ML estimates.

monoclinic Ba6BiS2I3 in C2/m by ML-r2SCAN+rVV10 → largest principal plasma frequency 2.7 eV
tetragonal ScNi4Si8 in I4/mmm by ML-DFT-r2SCAN → largest principal plasma frequency 4.5 eV
orthorhombic YTi2Ga3 in Cmcm by ML-DFT-r2SCAN → largest principal plasma frequency 2.9 eV
monoclinic ScCu5PdPt5 in P2/m by ML-DFT-r2SCAN → largest principal plasma frequency 5.4 eV
tetragonal Th3OsC3 in P4/mmm by ML-DFT-r2SCAN → largest principal plasma frequency 3.6 eV
orthorhombic BaAuBi3 in Pmn21 by ML-r2SCAN+rVV10 → largest principal plasma frequency 3.5 eV
orthorhombic Mn6NbZn in Fmmm by ML-DFT-r2SCAN → largest principal plasma frequency 3.2 eV
tetragonal Pd5CuMg4 in P4/mmm by ML-DFT-r2SCAN → largest principal plasma frequency 6.3 eV
Mn3Rh4Sn in Pmmm by ML-DFT-r2SCAN → largest principal plasma frequency 4.2 eV
monoclinic La12YAg2Bi7Ru in C2/m by ML-r2SCAN+rVV10 → largest principal plasma frequency 1.7 eV
hexagonal Mn2Cu3Sb4 in P63/mmc by ML-DFT-r2SCAN → largest principal plasma frequency 4.3 eV
tetragonal Y2Nb12Ge4PdRh6W3 in I4/m by ML-DFT-r2SCAN → largest principal plasma frequency 2.9 eV